Values estimated by a neural network for possibly hypothetical materials (not calculations).

When amorphous 38.7HfO2-34.3ZrO2-10.5Y2O3-16.6SiO2 (mol%) is calculated with ML-r²SCAN+rVV10 (remark: a learned potential made the glass), the density is 6.42 g/cm³.

When RbClF6 (R-3) is calculated with ML-DFT (r2SCAN), the mean electron mass is 7.1 m_e.

We ran ML-hybrid DFT (HSE06) on CaNaNd4O8Tl (P2/c, #13) (remark: 4f levels left out) and found that its predicted band gap is 3.47 eV.

When the (010) BaF4OTi surface (Pbcm, #57) (from the bulk band edges) is calculated with ML-hybrid DFT (HSE06), the ionization energy is 7.64 eV.

We ran ML-DD-RSH-CAM on Li-site Mg (Mg(Li)) in GeLi4O4 (Cmcm, #63) (remark: further charges may be stable) and found that its transition level above valence band (+1/0) is 7.84 eV.

When SrTiO3/AgNbO3 on KTa0.75Nb0.25O3(001) is calculated with an ML model of a dielectric-dependent hybrid+SOC (remark: this method failed a lab check), the hole barrier from the first layer into the second is -0.52 eV.

When Sr7Pd24ZrO32 (Im-3) is calculated with ML-DFT (r2SCAN), the energy of formation is -1.33 eV/atom.

When Na2BiAsS4 (P-3) is calculated with ML-r²SCAN and r²SCAN+rVV10, the static permittivity is 21.3.

When β-Al1.25Ga0.75O3/β-Al0.75Ga1.25O3 on β-Al0.5Ga1.5O3(−201) is calculated with an ML model of a dielectric-dependent hybrid+SOC (remark: this method failed a lab check), the electron barrier from the first layer into the second is -0.47 eV.

We ran ML-DFT (r2SCAN) on the Ca_Y–Y_Ca double antisite in CaN4ScY2 (Imma, #74) (charge: 0) and found that its energy to exchange two nearby atoms is -0.27 eV.

We ran ML-DFT (r2SCAN) on Ag2Ca8Y7Zn3Zr14 (Cmmm, #65) and found that its plasma frequency is 1.82 eV.

We ran ML-r²SCAN with HSE06 band edges on Al on Ti's site in MgTiO3 (R3c) (in the growth that favours it most) (remark: further charges may be stable) and found that its formation energy with Fermi level in mid gap is 0.53 eV.

We ran ML-DFT (r2SCAN) on YAg on diamond(110) and found that its interface energy is 3.18 J/m².

We ran ML-r²SCAN+rVV10 with HSE06 band edges on C15 YPt2(111) on tetragonal CdGeAs2(110), fit 2 (remark: this method failed a lab check) and found that its electron barrier is -0.01 eV.

We ran ML-DFT (r2SCAN) on the (01-12) O3Si2 surface (R32, #155) and found that its surface energy is 1.28 J/m2.

We ran ML-DFT (r2SCAN) on Al4AuRuTa6 (I4/mmm, #139) and found that its energy of formation is -0.32 eV/atom.

We ran ML-DFT (r2SCAN) on InRe2Ti3 (P-3m1, #164) and found that its energy of formation is -0.39 eV/atom.

When Nb3Ru2Tc2 (P-1, #2) is calculated with ML-DFT (r2SCAN), the plasma frequency is 4.38 eV.

When monolayer MoSSe (Se side down) on V(110) is calculated with ML-r²SCAN+rVV10 with HSE06 band edges (remark: this method failed a lab check), the electron barrier is 0.97 eV.

When the (001) surface of AgHgSCl (Pmma) (from the bulk band edges) is calculated with ML-hybrid DFT (HSE06), the ionization energy is 6.84 eV.

We ran ML-r²SCAN+U on the (01-15) Al3LaO6 surface (R32, #155) and found that its surface energy is 1.43 J/m2.

When AuHfRhSc7Sn2Zr (Fm-3m, #225) is calculated with ML-DFT (r2SCAN), the bulk modulus is 90 GPa.

We ran ML-DFT (r2SCAN) on LuF3 (Im-3) and found that its shear modulus is 34.2 GPa.

We ran ML-hybrid DFT (HSE06) on the (001) surface of Ge2Cl3F (P-1) (from the bulk band edges) and found that its ionization energy is 7.23 eV.